Rough figures, taken from calculations and perturbed at random.

What does approximate HSE06 give for the association energy for neutral defects (positive = bound) of the S$_{\mathrm{O}}$-Cl$_{\mathrm{O}}$ associate in wurtzite ZnO (P6$_3$mc, No. 186)? about 0.30 eV.
System: the Hf$_{\mathrm{Zr}}$-Ca$_{\mathrm{Zr}}$ associate in m-ZrO$_2$ (remark: the host may rearrange around Ca_Zr–Hf_Zr(0)); functional: approximate r2SCAN; metastable (−/0) defect level above the top of the valence band: about 0.81 eV.
The value we adopt for the approximate HSE06 association energy for neutral defects (positive = bound) of the H$_{\mathrm{i}}$-H$_{\mathrm{i}}$ associate in ZB GaAs is 3.1 eV.
According to approximate r2SCAN, the segregation energy E$_{seg}$ from the Si$_{0.5}$Ge$_{0.5}$ interior for Bi substituting for Ge or Si at the Si$_{0.5}$Ge$_{0.5}$/Si(110) heterointerface (sheet concentration of 1.19×10¹⁴ atoms/cm²) (remark: the alloy is an ordered stand-in) equals about 0.05 eV.
In approximate HSE06, the association energy for neutral defects (positive = bound) associated with Al on Ga's site next to Si on Ga's site in β-Ga2O3 (C2/m) is about -0.16 eV.
In this work, the E$_v$(SnS$_2$) - E$_v$(LaOBr) for the 2D heterostructure LaOBr/SnS$_2$ (remark: this method failed a lab check: barrier for holes) at the approximate r2SCAN+rVV10 with HSE06 band edges level is 1.1 eV.
With the approximate HSE06 functional, the association energy for Fermi energy at the conduction band edge (positive = bound) for the H$_{\mathrm{i}}$-S$_{\mathrm{Ge}}$ associate in diamond-cubic Ge (Fd-3m, No. 227) works out to 1.4 eV.
Note that the approximate PBE0 (0/+) defect level above the top of the valence band for the Si$_{\mathrm{Hf}}$-Sc$_{\mathrm{Hf}}$ associate in monoclinic HfO$_2$ (remark: the host may rearrange around Sc_Hf–Si_Hf(+1)) is about 0.51 eV.
For the monoclinic Ta$_2$O$_5$(100)/hexagonal K$_3$P(0001) heterojunction, approximate r2SCAN+rVV10 with HSE06 band edges gives the E$_c$(Ta$_2$O$_5$) - E$_c$(K$_3$P) as -0.76 eV.
Note on N on O's site next to Si on Sc's site in cubic Sc2O3 (Ia-3): E$_{rel}$ (lowest found at r = 4.8 Å, q = 0, zero at the nearest pair) with approximate r2SCAN is about 0.5 eV.
The approximate HSE06 value of the association energy for neutral defects (positive = bound) for the Ti$_{\mathrm{Hf}}$-N$_{\mathrm{O}}$ associate in ordered Hf$_{0.5}$Zr$_{0.5}$O$_2$ (Pc, No. 7, long-range-ordered alloy) is 0.65 eV.
We consider the Vac$_{\mathrm{Zr}}$-F$_{\mathrm{O}}$ associate in zircon (ZrSiO$_4$), for which the approximate HSE06 (3−/−) defect level below the bottom of the conduction band is 4.5 eV.
Method: approximate r2SCAN; property: energy difference ΔE (N site in the bulk-like region of In$_{0.25}$Ga$_{0.75}$N minus main interfacial site); structure: Se substituting for N at the In$_{0.25}$Ga$_{0.75}$N/GaN(0001) heterointerface (sheet concentration of 2.85×10¹⁴ atoms/cm²); value: about 0.2 eV.
Entry for interstitial H next to interstitial H in monoclinic HfO2 (P21/c): approximate HSE06 association energy for (H$_{\mathrm{i}}$–H$_{\mathrm{i}}$)$^{×}$ from H$_{\mathrm{i}}$′ + H$_{\mathrm{i}}^{•}$ (positive = bound) = about 1.17 eV.
